Predictions of a model fitted to DFT for known or invented materials.

We ran ML-DFT-r2SCAN on NbVInC (P63mc) and found that its cohesion energy is 5.75 eV/atom.
When Ba2Ra2Sn4Sb7As (Pm) is calculated with ML-DFT-r2SCAN, the cohesion energy is 3.21 eV/atom.
We ran ML-DFT-r2SCAN on ErGeNi2 (Pmma) and found that its cohesion energy is 4.99 eV/atom.
We ran ML-r2SCAN+rVV10 on Pb15Se48W (P1) and found that its cohesion energy is 3.10 eV/atom.
We ran ML-DFT-r2SCAN on Hf5GaN2 (Amm2) and found that its cohesion energy is 6.66 eV/atom.
When ClIn5Se5 (Pmn21) is calculated with ML-DFT-r2SCAN, the cohesion energy is 3.11 eV/atom.
When AgFe2Ni2Y7 (Pmmn) is calculated with ML-DFT-r2SCAN, the cohesion energy is 4.30 eV/atom.
When Al7CaNi5 (Imm2) is calculated with ML-DFT-r2SCAN, the cohesion energy is 4.40 eV/atom.
We ran ML-DFT-r2SCAN on Ge4Mn5Sc3Si (P3121) and found that its cohesion energy is 4.24 eV/atom.
We ran ML-DFT-r2SCAN on AsGe2SZr2 (P4mm) and found that its cohesion energy is 5.18 eV/atom.
When CaGeSn (P3m1) is calculated with ML-DFT-r2SCAN, the cohesion energy is 3.60 eV/atom.
We ran ML-DFT-r2SCAN on La2Ga2Fe3Ni2Pt (C2) and found that its cohesion energy is 4.66 eV/atom.
We ran ML-DFT-r2SCAN on GaNb2PdY2 (P4/nmm) and found that its cohesion energy is 5.13 eV/atom.
We ran ML-DFT-r2SCAN on Zr2Zn3OsRu2Rh4 (Cm) and found that its cohesion energy is 5.32 eV/atom.
When C4TiVW2 (R-3m) is calculated with ML-DFT-r2SCAN, the cohesion energy is 7.35 eV/atom.
When LaSb3Se6 (Pm) is calculated with ML-DFT-r2SCAN, the cohesion energy is 3.46 eV/atom.
We ran ML-DFT-r2SCAN on Hf3MnN5Sc (R3m) and found that its cohesion energy is 6.78 eV/atom.
We ran ML-DFT-r2SCAN on As11Bi16Te (P-4) and found that its cohesion energy is 2.47 eV/atom.
When Ag3As3Pt10Rh5 (P42/m) is calculated with ML-DFT-r2SCAN, the cohesion energy is 4.98 eV/atom.
When Sr2Au7Sb (P-4m2) is calculated with ML-DFT-r2SCAN, the cohesion energy is 3.50 eV/atom.
When CaCu5Zr4 (P4/mmm) is calculated with ML-DFT-r2SCAN, the cohesion energy is 4.53 eV/atom.
When Cu6GaMn2MoSi2 (P4/mmm) is calculated with ML-DFT-r2SCAN, the cohesion energy is 4.08 eV/atom.
We ran ML-DFT-r2SCAN on SbSn3Sr3 (R-3m) and found that its cohesion energy is 3.27 eV/atom.
When Sc3BSe6 (Pnma) is calculated with ML-r2SCAN+rVV10, the cohesion energy is 4.96 eV/atom.
We ran ML-DFT-r2SCAN on CaAgMgSb (F-43m) and found that its cohesion energy is 2.82 eV/atom.
When Hf2Zr10Fe5Si11 (P-62m) is calculated with ML-r2SCAN+rVV10, the cohesion energy is 6.18 eV/atom.
When Ba3Sb3V (P21/c) is calculated with ML-DFT-r2SCAN, the cohesion energy is 3.65 eV/atom.
We ran ML-r2SCAN+rVV10 on C7H5ClN2O2 (P-1) and found that its cohesion energy is 5.01 eV/atom.
When La9Sb2Te16U3 (C2) is calculated with ML-r2SCAN+rVV10, the cohesion energy is 4.96 eV/atom.
When F17La10N2Y8 (Cm) is calculated with ML-DFT-r2SCAN, the cohesion energy is 5.64 eV/atom.
When CHf2Mn2TeZr2 (P4/nmm) is calculated with ML-DFT-r2SCAN, the cohesion energy is 5.60 eV/atom.
We ran ML-DFT-r2SCAN on Be2Ge2N5Y (C2221) and found that its cohesion energy is 5.18 eV/atom.